Predictions of a model fitted to DFT for possibly hypothetical materials

Formula	Symmetry	Method	Mean electron mass [electron masses]
Ac₃ScTa₄O₁₆	P2	ML-r2SCAN+rVV10	2.58